Machine-learning estimates, not calculations

1. rock-salt InTe(100) on top of TiO₂(100) (P4₂/mnm): ML-predicted r2SCAN+rVV10 (remark: this method failed a lab check: work of separation) W_sep 0.53 J/m^2
2. hexagonal WN(101̄2) on top of cubic NaBr(110): ML-predicted r2SCAN+rVV10 (remark: this method failed a lab check: work of separation) W_sep 1.07 J/m^2
3. cubic YH₂(110) on top of hexagonal Dy(101̄0): ML-predicted r2SCAN+rVV10 W_sep 1.85 J/m^2
4. rock-salt HoS(100) on top of orthorhombic LaGaO₃(100): ML-predicted r2SCAN+rVV10 (remark: this method failed a lab check: work of separation) W_sep 1.48 J/m^2
5. cubic ZrRu(100) on top of tetragonal TiAlN₂(001) [rock salt (100)]: ML-predicted r2SCAN+rVV10 W_sep 3.67 J/m^2
6. 1T-PdTe₂(0001) on top of tetragonal BaTiO₃(100): ML-predicted r2SCAN+rVV10 (remark: this method failed a lab check: work of separation) W_sep 0.52 J/m^2
7. C2/m NbAs2(001) on P-4m2 AlInAs2(100) [zincblende (110)]: ML-predicted r2SCAN+rVV10 (remark: this method failed a lab check: work of separation) W_sep 1.52 J/m^2
8. orthorhombic ScSi(111) on top of cubic C(100): ML-predicted r2SCAN+rVV10 (remark: this method failed a lab check: work of separation) W_sep 3.54 J/m^2
9. Re(0001) on Ni2Si(210) (Co2Si structure): ML-predicted r2SCAN+rVV10 (remark: this method has passed no lab check, and failed one on pairs that react) W_sep 4.34 J/m^2
10. Fe(110) in contact with LiF(001) (rock salt structure): ML-predicted r2SCAN+rVV10 (remark: this method failed a lab check: a work of adhesion's change between two substrates) W_sep 0.41 J/m^2
11. Pnnm Pd2B(010) on P63/mmc Ho(10-11): ML-predicted r2SCAN+rVV10 W_sep 3.85 J/m^2
12. CoAl(110) in contact with CaTiO₃(100) (orthorhombic perovskite structure): ML-predicted r2SCAN+rVV10 (remark: this method failed a lab check: a work of adhesion's change between two substrates) W_sep 1.07 J/m^2
13. tetragonal CoPt(001) on top of rhombohedral NiBr₂(0001): ML-predicted r2SCAN+rVV10 (remark: this method failed a lab check: work of separation) W_sep 0.45 J/m^2
14. B2 TiRe(110) on top of cubic K₂Pt(110): ML-predicted r2SCAN+rVV10 (remark: this method failed a lab check: work of separation) W_sep 2 J/m^2
15. cubic ZnS(110) on top of rhombohedral BiFeO₃(112̄0): ML-predicted r2SCAN+rVV10 W_sep 1.23 J/m^2
16. cubic LuRh₂(110) on top of tetragonal Hf₃Ge(100): ML-predicted r2SCAN+rVV10 W_sep 4.59 J/m^2
17. P6/mmm MgB2(10-10) on P21212 As2SO6(001): ML-predicted r2SCAN+rVV10 (remark: this method failed a lab check: work of separation) W_sep 1.06 J/m^2
18. Y(0001) in contact with BaWO₄(101) (scheelite structure): ML-predicted r2SCAN+rVV10 (remark: this method failed a lab check: a work of adhesion's change between two substrates) W_sep 0.99 J/m^2
19. orthorhombic Sr₂Si(100) on top of cubic SrMnO₃(111): ML-predicted r2SCAN+rVV10 W_sep 2.29 J/m^2
20. V(110) in contact with TaN-terminated Ta₂N(1̄21̄1) (ε-Fe2N structure): ML-predicted r2SCAN+rVV10 (remark: this method has passed no lab check, and failed one on pairs that react) W_sep 4.65 J/m^2
21. L12 Ni₃Si(111) on top of hexagonal MoSe₂(0001): ML-predicted r2SCAN+rVV10 (remark: this method failed a lab check: work of separation) W_sep 1.09 J/m^2
22. Pt(001) in contact with ScN(001) (rock salt structure): ML-predicted r2SCAN+rVV10 (remark: this method failed its lab check) W_sep 2.2 J/m^2
23. monoclinic NbSe₃(101̄) on top of cubic Ir(111): ML-predicted r2SCAN+rVV10 W_sep 1.35 J/m^2
24. hexagonal Re(0001) on top of body-centered tetragonal In(110): ML-predicted r2SCAN+rVV10 W_sep 2.72 J/m^2
25. orthorhombic PtSi(011) on top of cubic NiAl(111): ML-predicted r2SCAN+rVV10 W_sep 3.19 J/m^2
26. cubic YPt₃(110) on top of orthorhombic KO(110): ML-predicted r2SCAN+rVV10 (remark: this method failed a lab check: work of separation) W_sep 1.18 J/m^2
27. hexagonal NbAu₂(112̄0) on top of fcc Pb(100): ML-predicted r2SCAN+rVV10 W_sep 1.85 J/m^2
28. zinc-blende AlSb(111)B on top of orthorhombic LaAsTe(001): ML-predicted r2SCAN+rVV10 W_sep 1.25 J/m^2
29. L12 HfIr₃(100) on top of cubic ZnS(110): ML-predicted r2SCAN+rVV10 (remark: this method failed a lab check: work of separation) W_sep 2.49 J/m^2
30. orthorhombic FeSe₂(010) on top of rhombohedral CuInO₂(011̄2): ML-predicted r2SCAN+rVV10 W_sep 0.56 J/m^2
31. tetragonal Nb₄N₅(100) on top of trigonal Se(101̄0): ML-predicted r2SCAN+rVV10 (remark: this method failed a lab check: work of separation) W_sep 1.7 J/m^2
32. tetragonal SrGa₄(101) on top of orthorhombic Ca₂SnO₄(010): ML-predicted r2SCAN+rVV10 (remark: this method failed a lab check: work of separation) W_sep 2.04 J/m^2